1. CaSnO₃/Sr₀.₅Pb₀.₅TiO₃ heterojunction, (001) orientation, at the in-plane lattice constant of Ba₀.₅Pb₀.₅Zr₀.₅Ge₀.₅O₃: an ML model of a dielectric-dependent hybrid+SOC (remark: this method failed a lab check) hole barrier from the first layer into the second -1.72 eV
2. β-Al₀.₅In₀.₂₅Ga₁.₂₅O₃/β-(Al₀.₆₂₅Ga₀.₃₇₅)₂O₃ heterojunction, (2̄01) orientation, at the in-plane lattice constant of β-Ga₂O₃: an ML model of a dielectric-dependent hybrid+SOC (remark: this method failed a lab check) hole barrier from the first layer into the second 0.43 eV
3. NaTaO₃/Ba₀.₅Sr₀.₅TiO₃ heterojunction, (001) orientation, at the in-plane lattice constant of Ca₀.₅Pb₀.₅Zr₀.₇₅Ti₀.₂₅O₃: an ML model of a dielectric-dependent hybrid+SOC (remark: this method failed a lab check) hole barrier from the first layer into the second -0.40 eV
4. β-Al₀.₂₅In₀.₅Ga₁.₂₅O₃/β-AlGaO₃ heterojunction, (001) orientation, at the in-plane lattice constant of β-Al₁.₂₅In₀.₂₅Ga₀.₅O₃: an ML model of a dielectric-dependent hybrid+SOC (remark: this method failed a lab check) hole barrier from the first layer into the second 0.36 eV
5. BaZr₀.₇₅Ti₀.₂₅O₃/KTa₀.₅Sb₀.₅O₃ heterojunction, (001) orientation, at the in-plane lattice constant of Sr₀.₅Ca₀.₅Zr₀.₂₅Ti₀.₇₅O₃: an ML model of a dielectric-dependent hybrid+SOC (remark: this method failed a lab check) hole barrier from the first layer into the second 0.54 eV
6. β-(Al₀.₆₂₅Ga₀.₃₇₅)₂O₃/β-(In₀.₁₂₅Ga₀.₈₇₅)₂O₃ heterojunction, (2̄01) orientation, at the in-plane lattice constant of β-Al₁.₅In₀.₅O₃: an ML model of a dielectric-dependent hybrid+SOC (remark: this method failed a lab check) hole barrier from the first layer into the second -0.41 eV
7. β-Al0.5In0.25Ga1.25O3/β-Al1.25In0.25Ga0.5O3 on β-Al0.25Ga1.75O3(001): an ML model of a dielectric-dependent hybrid+SOC (remark: this method failed a lab check) hole barrier from the first layer into the second 0.29 eV
8. Ba0.5Pb0.5ZrO3/PbSnO3 on BiIn0.75Lu0.25O3(001): an ML model of a dielectric-dependent hybrid+SOC (remark: this method failed a lab check) hole barrier from the first layer into the second 0.08 eV
9. AgNbO₃/K₀.₅Ag₀.₅Ta₀.₇₅Sb₀.₂₅O₃ heterojunction, (001) orientation, at the in-plane lattice constant of SrSnO₃: an ML model of a dielectric-dependent hybrid+SOC (remark: this method failed a lab check) hole barrier from the first layer into the second 0.78 eV
10. β-AlIn₀.₂₅Ga₀.₇₅O₃/β-Al₁.₂₅In₀.₂₅Ga₀.₅O₃ heterojunction, (001) orientation, at the in-plane lattice constant of β-Al₀.₂₅Ga₁.₇₅O₃: an ML model of a dielectric-dependent hybrid+SOC (remark: this method failed a lab check) hole barrier from the first layer into the second 0.09 eV
11. LaGaO₃/La₀.₅Y₀.₅LuO₃ heterojunction, (001) orientation, at the in-plane lattice constant of KTaO₃: an ML model of a dielectric-dependent hybrid+SOC (remark: this method failed a lab check) hole barrier from the first layer into the second -0.49 eV
12. β-AlGaO₃/β-Ga₂O₃ heterojunction, (2̄01) orientation, at the in-plane lattice constant of β-Al₀.₇₅In₀.₅Ga₀.₇₅O₃: an ML model of a dielectric-dependent hybrid+SOC (remark: this method failed a lab check) hole barrier from the first layer into the second -0.15 eV
13. NaTaO₃/CaZr₀.₇₅Sn₀.₂₅O₃ heterojunction, (001) orientation, at the in-plane lattice constant of LaScO₃: an ML model of a dielectric-dependent hybrid+SOC (remark: this method failed a lab check) hole barrier from the first layer into the second 0.52 eV
14. SrZr0.75Sn0.25O3/SrZrO3 on Ba0.5Sr0.5Hf0.75Ti0.25O3(001): an ML model of a dielectric-dependent hybrid+SOC (remark: this method failed a lab check) hole barrier from the first layer into the second -0.05 eV
15. PbHf0.5Ge0.5O3/CaSnO3 on LaAl0.5Ga0.5O3(001): an ML model of a dielectric-dependent hybrid+SOC (remark: this method failed a lab check) hole barrier from the first layer into the second 1.67 eV
16. β-Al₁.₂₅In₀.₅Ga₀.₂₅O₃/β-(Al₀.₇₅Ga₀.₂₅)₂O₃ heterojunction, (010) orientation, at the in-plane lattice constant of β-Al₀.₇₅In₀.₅Ga₀.₇₅O₃: an ML model of a dielectric-dependent hybrid+SOC (remark: this method failed a lab check) hole barrier from the first layer into the second -0.03 eV
17. K₀.₅Na₀.₅TaO₃/PbZrO₃ heterojunction, (001) orientation, at the in-plane lattice constant of NdScO₃: an ML model of a dielectric-dependent hybrid+SOC (remark: this method failed a lab check) hole barrier from the first layer into the second -0.93 eV
18. β-(Al₀.₃₇₅Ga₀.₆₂₅)₂O₃/β-Al₁.₂₅In₀.₂₅Ga₀.₅O₃ heterojunction, (001) orientation, at the in-plane lattice constant of β-Al₀.₅In₀.₂₅Ga₁.₂₅O₃: an ML model of a dielectric-dependent hybrid+SOC (remark: this method failed a lab check) hole barrier from the first layer into the second 0.18 eV
19. K₀.₅Na₀.₅TaO₃/CaSn₀.₂₅Ti₀.₇₅O₃ heterojunction, (001) orientation, at the in-plane lattice constant of KNbO₃: an ML model of a dielectric-dependent hybrid+SOC (remark: this method failed a lab check) hole barrier from the first layer into the second 0.05 eV
20. Ag0.5Na0.5NbO3/NaTa0.75Nb0.25O3 on SrTiO3(001): an ML model of a dielectric-dependent hybrid+SOC (remark: this method failed a lab check) hole barrier from the first layer into the second 0.94 eV
21. SrSnO₃/LaAl₀.₅Lu₀.₅O₃ heterojunction, (001) orientation, at the in-plane lattice constant of SrZrO₃: an ML model of a dielectric-dependent hybrid+SOC (remark: this method failed a lab check) hole barrier from the first layer into the second -0.83 eV
22. β-Al₀.₂₅In₀.₂₅Ga₁.₅O₃/β-(Al₀.₆₂₅Ga₀.₃₇₅)₂O₃ heterojunction, (010) orientation, at the in-plane lattice constant of β-Al₀.₅In₀.₅GaO₃: an ML model of a dielectric-dependent hybrid+SOC (remark: this method failed a lab check) hole barrier from the first layer into the second 0.08 eV
23. La₀.₅Bi₀.₅Al₀.₂₅Sc₀.₇₅O₃/PbTiO₃ heterojunction, (001) orientation, at the in-plane lattice constant of NaNbO₃: an ML model of a dielectric-dependent hybrid+SOC (remark: this method failed a lab check) hole barrier from the first layer into the second -0.30 eV
24. BaSnO₃/Ba₀.₅Pb₀.₅ZrO₃ heterojunction, (001) orientation, at the in-plane lattice constant of Ba₀.₅Pb₀.₅Zr₀.₅Sn₀.₅O₃: an ML model of a dielectric-dependent hybrid+SOC (remark: this method failed a lab check) hole barrier from the first layer into the second -0.95 eV